CdSiN$_{2}$ (I$\bar{4}$2d), native Si interstitial by ML-r²SCAN with HSE06 band edges (remark: further charges may be stable) → (0/1+) CTL above the VBM 2.8 eV